AlCaSiO<sub>4</sub>Cl in C2/c, Fe-for-Al substitution (Fe<sub>Al</sub>); ML-r2SCAN with HSE06 band edges (remark: further charges may be stable); transition level above valence band (0/-1): 3.55 eV